Estimates, from a fitted model

# ML-estimated lattice parameter a [Å]; ML-estimated energy of formation [eV/atom]
La₂.₄Ca₀.₆Te₄ (space group I4̄3d, no. 220), 10.40, -1.82
KLaNb₂O₇ (space group P4/mmm, no. 123), 4.013, -3.10
Hf₀.₀₆Zr₀.₉₄Zn₂ (space group Fd3̄m, no. 227), 7.87, -0.39
AgIn₂AsSe₂ (space group I4̄m2, no. 119), 4.413, -0.41
GdAgSeO (space group P4/nmm, no. 129), 4.023, -2.08
NaCoSn₃H₃O₆ (space group P6₃22, no. 182), 8.42, -1.30
Dy3KC (space group Pm-3m), 5.096, -0.17
Mn1.03Fe0.098Co1.862Sn1.01 (space group Fm-3m), 6.106, -0.16
EuClBr (space group P4/nmm, no. 129), 5.234, -2.61
P2S1.5Mo0.5O3 (space group I-4c2), 10.34, -1.38
AlNi₀.₇Cu₀.₃ (space group P4/mmm, no. 123), 2.932, -0.55
InBi₂Te₂S₂ (space group R3̄m, no. 166), 4.135, -0.36
Hf0.2Zr0.9Nb0.72AlV0.18C (space group P63/mmc), 3.272, -0.69
ScNi₁₈Bi₃Te₁₆ (space group I4/mmm, no. 139), 7.09, -0.30
NdRu4Ge2Au (space group R-3m), 6.36, -0.37
RbSn3 (space group I-4m2), 8.77, -0.25
Tl₉HoTe₆ (space group I4/m, no. 87), 9.39, -0.46
NbInRu (space group F4̄3m, no. 216), 6.232, -0.22
LiLaV₂O₇ (space group P4/mmm, no. 123), 7.31, -2.82
TmRhAl₄Ge₂ (space group R3̄m, no. 166), 4.088, -0.65
AgPt₂CuTe₂ (space group R3̄m, no. 166), 5.441, -0.22
Na₃HoTi₂O₇ (space group P6₃/m, no. 176), 8.45, -2.98
HfO (space group P63/mmc), 3.862, -2.78
ZrTaBe (space group Fd3̄m, no. 227), 5.989, -0.10
Ba₂MgTi₂S₆O (space group P4̄2₁m, no. 113), 10.16, -2.07
HoSbS4 (space group I41/amd), 8.04, -1.07
BaBe₂P₂ (space group P3̄m1, no. 164), 3.913, -0.84
Mn2.9Ir0.1In (space group P-43m), 6.075, -0.05
La₀.₁Cu₀.₉Ir₂P₂ (space group I4/mmm, no. 139), 6.86, -0.53
YBe₁₃ (space group Fm3̄c, no. 226), 9.47, -0.18
RbTi₂V₃O₁₂ (space group R3̄c, no. 167), 8.18, -2.71
Mg₂AgAu (space group Fm3̄m, no. 225), 6.31, -0.38